# Neural-network predictions for known or invented materials (not first-principles results)

ML-r2SCAN predicts that a dilute Ba dopant in Ag has a heat of solution from its element of 1.05 eV.